Estimated by a model fitted to DFT

A nearest-neighbor pair of an extra, interstitial Na atom and a Sc_Hf substitution in HfO2 (Pca21) was studied in ML-predicted HSE06, where its reaction energy gain for Sc_Hf(-1) + Na_i(+1) → Sc_Hf–Na_i(0) equals 0.45 eV.